Estimates, from a fitted model

# ML-estimated static relative permittivity; ML-estimated energy gap [electron-volts]; ML-estimated bulk modulus [gigapascals]; ML-estimated formation enthalpy [eV/atom]
Lu<sub>0.7</sub>Yb<sub>0.3</sub>PO<sub>4</sub>: 9 4.7 150 -3.3
Co(BiO<sub>2</sub>)<sub>2</sub>: 20 2.2 57 -1.3
tantalum dioxychloride (Pm-3m, No. 221): 45 3.6 73 -2.6
Ba2MgPd2O7: 13 1.8 110 -1.9
Eu<sub>2</sub>MoSe<sub>2</sub>O<sub>10</sub>: 14 2.8 71 -2.2
cobalt calcium oxide CoCaO<sub>2</sub>: 14 2.5 110 -2.3
terbium gold bromide Tb<sub>3</sub>Au<sub>2</sub>Br<sub>15</sub>: 7.1 1.8 14 -1.3
Mn2VBiO6: 15 2.0 72 -2.0
praseodymium bismuth ruthenium oxide Pr<sub>0.4</sub>Bi<sub>1.6</sub>Ru<sub>2</sub>O<sub>6.94</sub>: 33 0.10 170 -1.5
KVSeO<sub>5</sub>: 11 2.4 32 -1.9
Sr<sub>5</sub>Y<sub>2</sub>MnBi<sub>4</sub>O<sub>16</sub>: 25 2.1 78 -2.5
europium titanium niobium oxide EuTiNbO<sub>6</sub>: 34 3.5 160 -3.3
gadolinium tin oxide GdSn<sub>2</sub>O<sub>5</sub>: 15 3.9 160 -2.5
NaGaS2 (I-42d): 9 3.7 37 -1.2
zinc barium sulfide Zn<sub>0.15</sub>Ba<sub>0.85</sub>S: 12 3.3 48 -2.2
Ba5Nb2B0.75Ru2O14.25: 23 1.2 150 -2.8